ML-r2SCAN predicts that O2Pt6InGa (space group R-3m) has a small-sphere absorption in water over the 700–1350 nm range of 4.54 μm²/μm³.

ML-r2SCAN predicts that Ce3Ti3TlIn15Pd18 (space group Amm2) has a small-sphere absorption in water over the 700–1350 nm range of 4.69 μm²/μm³.

ML-r2SCAN predicts that AlCo3Mn2 (space group Pm, No. 6) has a small-sphere absorption in water over the 700–1350 nm range of 5.07 μm²/μm³.

ML-r2SCAN gives Ti9Re7Ni2 (space group Cmmm) a small-sphere absorption in water over the 700–1350 nm range of 4.41 μm²/μm³.

ML-r2SCAN predicts that CrNb6Ge (space group R-3m) has a small-sphere absorption in water over the 700–1350 nm range of 3.17 μm²/μm³.

ML-r2SCAN predicts that GdNi13 (space group Fm-3c) has a small-sphere absorption in water over the 700–1350 nm range of 4.09 μm²/μm³.

ML-r2SCAN predicts that Al9Ru2Y (space group I41/amd, No. 141) has a small-sphere absorption in water over the 700–1350 nm range of 4.28 μm²/μm³.

ML-r2SCAN predicts that Mo12Cr (space group R-3m) has a small-sphere absorption in water over the 700–1350 nm range of 3.39 μm²/μm³.

ML-r2SCAN predicts that Ba2Ni9B6 (space group R-3c) has a small-sphere absorption in water over the 700–1350 nm range of 6.10 μm²/μm³.

ML-r2SCAN predicts that HfPt2 (space group Fd-3m) has a small-sphere absorption in water over the 700–1350 nm range of 4.59 μm²/μm³.

ML-r2SCAN predicts that Rh5Sb7 (space group I4mm, No. 107) has a small-sphere absorption in water over the 700–1350 nm range of 4.23 μm²/μm³.

ML-r2SCAN gives AlGa2Ni4P4 (space group P212121) a small-sphere absorption in water over the 700–1350 nm range of 4.87 μm²/μm³.

ML-r2SCAN gives Mg3IrGa (space group Cmcm) a small-sphere absorption in water over the 700–1350 nm range of 5.33 μm²/μm³.

ML-r2SCAN predicts that Ir2Ti (space group I4/mmm, No. 139) has a small-sphere absorption in water over the 700–1350 nm range of 3.84 μm²/μm³.

ML-r2SCAN predicts that Mg4Pt2Cd3 (space group C2/m) has a small-sphere absorption in water over the 700–1350 nm range of 3.94 μm²/μm³.

ML-r2SCAN predicts that Ru3In2B5 (space group C2, No. 5) has a small-sphere absorption in water over the 700–1350 nm range of 4.28 μm²/μm³.